Calculated results with some random noise added

hexagonal BN, substitutional O on the N site paired with Si substituting for B at nearest-neighbour distance
functional: approximate HSE06
remark: O_N–Si_B(-2) may not be converged
ε(0/-2) measured down from the conduction band edge: -0.37 eV

alpha-quartz SiO2, C_O-C_Si complex
functional: approximate HSE06
charge transition level (+1/0) below the conduction band minimum: 4.56 eV